At the ML-HSE06 hybrid DFT level, melt-quenched amorphous S<sub>70</sub>Si<sub>21</sub>Ga<sub>9</sub> (remark: a learned potential made the glass) shows an estimated gap without tail states of 3.11 eV.
According to ML-r2SCAN+D3, melt-quenched amorphous S<sub>65</sub>As<sub>19</sub>Mg<sub>16</sub> (remark: a learned potential made the glass) has an estimated gap without tail states of 2.19 eV.
According to ML-HSE06 hybrid DFT, amorphous Si57Ta34Y9 oxide (remark: a learned potential made the glass) has an estimated gap with tail states of 5.13 eV.
According to ML-HSE06 hybrid DFT, melt-quenched amorphous Al<sub>2</sub>O<sub>3</sub>-SrO-Ta<sub>2</sub>O<sub>5</sub>-SiO<sub>2</sub> (29.9 mol% Al<sub>2</sub>O<sub>3</sub>, 11.1 mol% SiO<sub>2</sub> and 9 mol% Ta<sub>2</sub>O<sub>5</sub>, balance SrO) (remark: a learned potential made the glass) has an estimated gap with tail states of 5.17 eV.
At the ML-HSE06 hybrid DFT level, melt-quenched amorphous Se<sub>83</sub>Ga<sub>12</sub>Si<sub>5</sub> (remark: a learned potential made the glass) shows an estimated gap without tail states of 1.99 eV.
At the ML-r2SCAN meta-GGA level, amorphous Si44La26Mg18Al12 oxide (remark: a learned potential made the glass) shows an estimated gap with tail states of 4.43 eV.
According to ML-r2SCAN meta-GGA, melt-quenched amorphous Si<sub>0.57</sub>Mg<sub>0.24</sub>Sr<sub>0.19</sub>O<sub>1.07</sub>N<sub>0.34</sub> (remark: a learned potential made the glass) has an estimated gap with tail states of 3.42 eV.
According to ML-r2SCAN+D3, melt-quenched amorphous Se<sub>80</sub>As<sub>15</sub>Si<sub>5</sub> (remark: a learned potential made the glass) has an estimated gap without tail states of 1.68 eV.
According to ML-r2SCAN+D3, melt-quenched amorphous Te<sub>79</sub>S<sub>8</sub>As<sub>7</sub>Ge<sub>6</sub> (remark: a learned potential made the glass) has an estimated gap without tail states of 0.94 eV.
At the ML-r2SCAN+D3 level, melt-quenched amorphous As<sub>61</sub>Te<sub>29</sub>Si<sub>10</sub> (remark: a learned potential made the glass) shows an estimated gap without tail states of 1.19 eV.
At the ML-HSE06 hybrid DFT level, melt-quenched amorphous Ge<sub>0.66</sub>Mg<sub>0.3</sub>Ti<sub>0.04</sub>O<sub>1.07</sub>N<sub>0.42</sub> (remark: a learned potential made the glass) shows an estimated gap with tail states of 3.58 eV.
At the ML-r2SCAN meta-GGA level, amorphous Si81Sc19 oxynitride with 28% N (remark: a learned potential made the glass) shows an estimated gap with tail states of 3.27 eV.